Estimated by a model fitted to DFT

Formula, Functional, Work of separation W_sep [J m⁻²]
tetragonal MoSi2 (001)/bcc V (100) interface, surrogate r2SCAN+rVV10, 4.5
orthorhombic BaAg2 (011)/tetragonal ZrSiS (001) interface, surrogate r2SCAN+rVV10, 0.9